Machine-learning estimates, not calculations

Compound; Symmetry; System; Theory; Migration barrier [eV]
rutile tin dioxide; -; Ge diffusing interstitially, q = 0; ML-predicted r2SCAN; 0.81
Y3Al5O12; Ia-3d; Zr migration by the interstitial mechanism, garnet, charge +2; ML-r2SCAN; 1.32